Values estimated by a neural network for materials that may not exist.

| Compound | Theory | Remark | Mean number of nearest neighbours around a cation |
|---|---|---|---|
| amorphous Zr-Ti-Y-O (cation ratio Zr:Ti:Y = 61:30:9) | ML-r2SCAN+rVV10 | a learned potential made the glass | 6.4 |